These calculated values have been blurred a little, so none is exact

At the approximate HSE06 level, a nearest-neighbor Ti_{Hf}–Sr_{Hf} pair in ferroelectric orthorhombic HfO2 shows a binding energy (positive if they attract) (Sr_Hf(-2) + Ti_Hf(0) → Sr_Hf–Ti_Hf(-2)) of 0.15 eV.